Rough figures, taken from calculations and perturbed at random

approximate HSE06 hybrid DFT predicts that the H-H pair (H(i)–H(i)) in aluminum nitride has an ε(0/−2) − Ev of 3.77 eV.